Estimated by a model fitted to DFT

rhombohedral LaAlO3 in R-3c, substitutional Be on the La site paired with substitutional Zn on the Al site at nearest-neighbour distance
functional: surrogate HSE06
binding energy evaluated at mid-gap: 0.11 eV

bulk hexagonal BN, As substituting for N adjacent to one N atom in place of a host B atom
functional: estimated HSE06
energy released by the reaction As_N(0) + N_B(+1) → As_N–N_B(+1): 2.64 eV